Estimated by a model fitted to DFT

Fm-3m Yb(111) on C2/m TiO(20-1) | surrogate r2SCAN+rVV10 | ideal work of separation: 1.39 J/m²
AgGaS2(110) covered by Cu6Sn5(110) | surrogate r2SCAN+rVV10 (remark: this method failed a lab check: work of separation) | ideal work of separation: 1.09 J/m²
NdTe(100) covered by Sc3InN(100) | surrogate r2SCAN+rVV10 | ideal work of separation: 1.82 J/m²
ZnTe(110) covered by α-W(110) | surrogate r2SCAN+rVV10 (remark: this method failed a lab check: work of separation) | ideal work of separation: 1.8 J/m²
AgInSe2(110) covered by DyCl3(010) | surrogate r2SCAN+rVV10 | ideal work of separation: 0.2 J/m²
MgPd(110) covered by TiRu(111) | surrogate r2SCAN+rVV10 | ideal work of separation: 3 J/m²
P63/mcm Hf5Al3N(0001) on R-3m TlBiS2(0001) | surrogate r2SCAN+rVV10 (remark: this method failed a lab check: work of separation) | ideal work of separation: 1.97 J/m²
P63/mmc WSe2(0001) on I4/mcm KInTe2(100) | surrogate r2SCAN+rVV10 | ideal work of separation: 0.22 J/m²